Output of a DFT surrogate for known or invented materials (not simulated directly).

ML-r²SCAN run on PtSc in contact with amorphous HfO2 (remark: a learned potential made the glass; this method failed a lab check) finished: effective work function = 3.55 eV
ML-r2SCAN+U run on BiCo2LaO6 [#148] finished: mean electron effective mass = 1.57 m_e
ML-r2SCAN with HSE06 band edges run on Al2As2Ga2O9 [#55], Co_As (remark: further charges may be stable) finished: transition level above valence band (+1/0) = 0.76 eV
ML-r2SCAN+rVV10 with HSE06 band edges run on AsIn [#216], Mg_In, in the growth limit that most favours this defect (remark: further charges may be stable) finished: formation energy with Fermi level in mid gap = 0.59 eV
ML-r2SCAN+rVV10 run on Au4Ba3Sb4 [#71] finished: estimated band gap = 0.00 eV
ML-r²SCAN run on InHgGe [P4/nmm] finished: estimated band gap = 0.00 eV
ML-r2SCAN+rVV10 run on cubic InP(110) with a tetragonal Ta2B(001) overlayer (remark: this method failed a lab check) finished: work of separation = 3.02 J/m²
ML-r²SCAN run on ScIn3/O-terminated diamond(111) stack finished: interface energy = -4.89 J/m²
ML-r²SCAN run on MgZnBeO3 [Cmcm], Be and Zn on each other's sites, charge: 0 finished: energy to exchange two nearby atoms = 0.44 eV
ML-r2SCAN+rVV10 run on amorphous Si54Al25B16P5 oxide (remark: a learned potential made the glass) finished: density = 2.27 g/cm³
ML-r2SCAN+rVV10 run on rhombohedral Al2O3(01-12) with a tetragonal Rb2HgO2(001) overlayer, coincidence cell 2 (remark: this method failed a lab check) finished: work of separation = 0.62 J/m²
ML-r2SCAN+rVV10 with HSE06 band edges run on trigonal Ho2O2Se(0001)/trigonal La2O3(0001) heterointerface (remark: 4f levels left out) finished: valence offset (film less substrate) = 2.06 eV
ML-HSE06 run on spinel In2MgS4, Cr_Mg (remark: further charges may be stable) finished: transition level above valence band (0/-1) = 2.44 eV
an ML model of a dielectric-dependent hybrid with spin–orbit coupling run on LaSc0.5In0.5O3/Ba0.5Sr0.5HfO3 on LaScO3(001) (remark: this method failed a lab check) finished: hole barrier from the first layer into the second = 0.51 eV
ML-r2SCAN+rVV10 run on Hf0.63La0.37O1.3N0.34 glass (remark: a learned potential made the glass) finished: Young's modulus = 115 GPa
ML-HSE06 run on Au6LaSc [#109] finished: estimated band gap = 0.00 eV
ML-r2SCAN+rVV10 run on AsCuO4 [#65], (010) slab finished: ionization energy = 7.96 eV
ML-r²SCAN run on Sb2ScSm [#123] finished: mean linear thermal expansion at 300 K = 11.0 ppm/K
ML-r2SCAN, quasi-harmonic to first order run on GaMg3Nb4 [#194] finished: mean linear thermal expansion at 300 K by r2SCAN = 9.8 10⁻⁶/K
ML-r2SCAN+D4 run on BaV3Ag3Te3Mo5O31 [Pm] finished: formation energy = -1.90 eV/atom
ML-r²SCAN run on Cr2Ir3Ti [#65] finished: estimated band gap = 0.00 eV
ML-r2SCAN+rVV10 run on Cl6PbTh [#163] finished: mean electron effective mass = 8.1 m_e
ML-HSE06 on a learned potential's paths run on Na2S5 [#62], Na_i diffusion, ion charge: 2, path: the easiest finished: migration barrier = 0.28 eV
ML-r²SCAN run on Al with Se in solid solution (400 K) finished: free energy of segregation to grain boundaries = -0.94 eV
ML-r2SCAN+rVV10 run on Cu2S2SnTe [#44], (010) slab finished: surface energy = 0.43 J/m2
ML-HSE06 run on Na5P2H3Ru2Se6O6 [P21/c] finished: estimated band gap = 2.49 eV
ML-r²SCAN run on ScNi2Ga on α-Ga2O3(0001) finished: interface energy = -1.90 J/m²
ML-r²SCAN run on Lu3W in contact with amorphous Al2O3 (remark: a learned potential made the glass) finished: unrelaxed work of separation = 3.81 J/m²
ML-HSE06 with spin–orbit coupling run on Si0.875Ge0.03125Sn0.09375/Si0.125Ge0.875 on Si0.25Ge0.75(001) (remark: this method failed a lab check) finished: hole barrier from the first layer into the second = -0.41 eV
ML-r2SCAN+rVV10 run on S5Y6Zn [#12], (001) slab finished: surface energy = 1.36 J/m2
ML-r2SCAN with HSE06 band edges run on HfO6Pb2Ti [#99], Cu_i (remark: further charges may be stable) finished: transition level above valence band (+1/0) = 2.97 eV
ML-r2SCAN+rVV10 run on (La2O3)0.342(SnO2)0.658 glass (remark: a learned potential made the glass) finished: density = 6.34 g/cm³